Note: every value here is a machine-learned estimate of the named method's result; none was calculated or measured. Some random noise has been added.

The value we adopt for the ML-estimated HSE06 binding energy (neutral pair relative to its separate neutral parts, positive if bound) of the nearest-neighbour configuration of one S atom in an interstitial position and one Na atom in place of a host Ge atom in Ge (Fd-3m) is about 2.7 eV.
We consider a single In3V defect in germanium with interstitial Nb attached (remark: all defects neutral), for which the ML-estimated HSE06 interstitial trapping energy is 1.5 eV.
What does ML-estimated HSE06 give for the pair dissociation energy (energy needed to split the neutral pair into isolated neutral defects) of a substitutional Sn atom directly beside the Y_Ge substitutional defect in Ge? about 0.8 eV.
Question: For a single Co interstitial bound to a vacancy decorated with four Te on adjacent substitutional sites in germanium (remark: all defects neutral), what is the interstitial-to-cluster binding energy in ML-estimated HSE06? Answer: 1.8 eV.
